Surrogate-model predictions

Compound & Functional & Remark & Work of separation [J/m²] \\
\hline
WC(10-10) on top of La₂O₂S(01-11) & surrogate r2SCAN+rVV10 & this method failed a lab check: work of separation & 1.16 \\
Y₃Ge₄(001) on top of CaZnF₄(001) & surrogate r2SCAN+rVV10 & this method failed a lab check: work of separation & 1.53 \\
RuAs₂(010) on top of SrCN₂(01-12) & surrogate r2SCAN+rVV10 & - & 0.62 \\
Pm-3m MgAg(110) on Fd-3m Si(111) & surrogate r2SCAN+rVV10 & this method failed a lab check: work of separation & 2.39 \\
Pmmn RuB2(001) on Cmce P(010) & surrogate r2SCAN+rVV10 & this method failed a lab check: work of separation & 2.85 \\
Im-3m Cr(111) on Fm-3m Pt(111) & surrogate r2SCAN+rVV10 & - & 5.31 \\
CaAg(010) on top of Pd₃Sn(100) & surrogate r2SCAN+rVV10 & - & 2.7 \\
Fm-3m CaF2(111) on Fm-3m Li3Sb(100) & surrogate r2SCAN+rVV10 & - & 0.65 \\
Cu₂ZnSnS₄(100) on top of MgO(100) & surrogate r2SCAN+rVV10 & - & 0.23 \\
As₂Te₃(100) on top of RbYS₂(0001) & surrogate r2SCAN+rVV10 & - & 0.24 \\
FeNi(101) on top of WSe₂(0001) & surrogate r2SCAN+rVV10 & this method failed a lab check: work of separation & 0.96 \\
Nb₃Te(111) on top of YPt₂(100) & surrogate r2SCAN+rVV10 & - & 3.23 \\